formula & functional & interface energy per unit area [J/m2] \\
\hline
film of Pt3Pb on ZnO(10-10) & ML-r²SCAN & 0.80 \\
film of Au3In on ZnO(0001) & ML-r²SCAN & 0.56 \\
film of Y2Au on AlN(000-1) & ML-r²SCAN & 1.21 \\
film of BeAu on GaN(0001) & ML-r²SCAN & 0.24 \\
film of Ni3Ge on AlGaN2(000-1) & ML-r²SCAN & 2.11 \\
film of V on 3C-SiC(001) & ML-r²SCAN & 1.16 \\
TiSi on CdSe(10-10) & ML-r²SCAN & 0.44 \\
film of HfIr3 on Si(110) & ML-r²SCAN & -0.23 \\